Estimated by a model fitted to DFT

With estimated HSE06, we obtain for Pd at a site normally held by Si and one Te atom in place of a host Si atom on neighbouring sites in silicon (remark: shallow levels aren't counted) a +1/0 level, VBM-referenced of 0.69 eV.

With ML-estimated HSE06, we obtain for P substituting for Zr immediately neighbouring the Ag-on-Hf substitution in HfZrO4 (Pc) (an ordered alloy) (remark: shallow levels aren't counted) a -2/-4 thermodynamic level (from VBM) of 4.78 eV.

With ML-estimated HSE06, we obtain for N occupying one S site in the first coordination shell of Si occupying one W site in bulk 2H-WS2 (remark: shallow levels aren't counted) a location of ε(-2/-3) above the valence band edge of 1.35 eV.

Calculations on a nearest-neighbor pair of an O interstitial and a S atom occupying an O site in quartz-type GeO2 with ML-predicted HSE06 (remark: shallow levels aren't counted) yield a 0/-2 level, VBM-referenced of 4.32 eV.